Output of a DFT surrogate (not simulated directly):

With ML-r²SCAN with hybrid band edges, we obtain for an a-Be0.9Ge0.1O1.1 gate dielectric on 4H-SiC (remark: a learned potential made the glass; this method failed a lab check) an electron barrier of 1.54 eV. With ML-r²SCAN with hybrid band edges, we obtain for an a-Mg0.8Al0.2O1.1 gate dielectric on InGaSb2 (remark: a learned potential made the glass; this method failed a lab check) an electron barrier of 2.66 eV. With ML-r²SCAN with hybrid band edges, we obtain for amorphous Y0.6Lu0.4O1.29N0.14 on GaN (remark: a learned potential made the glass; this method failed a lab check) an electron barrier of 1.25 eV. With ML-r²SCAN with hybrid band edges, we obtain for an a-Hf2Tb2O7 gate dielectric on Ge (remark: a learned potential made the glass; this method failed a lab check; 4f levels left out) an electron barrier of 2.72 eV. With ML-r²SCAN with hybrid band edges, we obtain for an a-Hf0.6Er0.4O1.8 gate dielectric on InP (remark: a learned potential made the glass; this method failed a lab check; 4f levels left out) an electron barrier of 2.63 eV. Calculations on an a-Ti0.7Sn0.3O2 gate dielectric on InAs with ML-r²SCAN with hybrid band edges (remark: a learned potential made the glass; this method failed a lab check) yield an electron barrier of 1.94 eV. Calculations on an a-Al0.7Ca0.3O1.35 gate dielectric on Ge with ML-r²SCAN with hybrid band edges (remark: a learned potential made the glass; this method failed a lab check) yield an electron barrier of 2.84 eV. Calculations on an a-Sn0.9B0.1O1.95 gate dielectric on GaN with ML-r²SCAN with hybrid band edges (remark: a learned potential made the glass; this method failed a lab check) yield an electron barrier of -1.04 eV.